Properties predicted by machine learning (not calculations).

ML-HSE06 + SOC run on In0.5625Al0.1875Ga0.25As0.8125P0.1875/Al0.5Ga0.5As0.9375P0.0625 on InP(001) (remark: this method failed a lab check) finished: electron barrier from the first layer into the second = 0.47 eV
ML-HSE06 hybrid DFT run on Co2Fe19La36Sb9 (space group Im-3) finished: estimated band gap = 0.00 eV
ML-r²SCAN+rVV10 with HSE06 band edges run on Fd-3m MgAl2O4(111) on Pmn21 Cu3PSe4(010) finished: valence offset (film less substrate) = -2.01 eV
ML-r2SCAN meta-GGA run on RhMo3Bi8Ti20 (space group Pnma) finished: plasma frequency = 1.39 eV